Calculated results with some random noise added

1. baddeleyite-type HfO2, aluminum substituting for hafnium next to tin in place of one hafnium atom: approximate HSE06 reaction energy gain for Al_Hf(0) + Sn_Hf(0) → Al_Hf–Sn_Hf(0) -0.09 eV